Estimates for ideal, clean interfaces

P4/nmm LaOBr(001) on R-3m KLaS2(10-14) by ML-r2SCAN+rVV10 → interfacial work of separation 0.25 J/m²
Mo₂N (100)/Y₂C₃ (100) by ML-r2SCAN+rVV10 → interfacial work of separation 2.35 J/m²